formula	symmetry	theory	formation enthalpy [eV atom⁻¹]
monoclinic BaSr₆Ni₂Sn₆O₂₁	P2₁	ML-r2SCAN	-2.34
rhombohedral SrTi₃Ag₅	R3m	ML-r2SCAN	0.01